Predictions of a model fitted to DFT for materials that may not exist

We ran ML-r²SCAN on D022 WNi₃ and found that its E_form is -0.02 eV/atom.